At the ML-r²SCAN+rVV10 level, Fr3BiO4 (P-1) shows a hole mass of 8.1 m_e.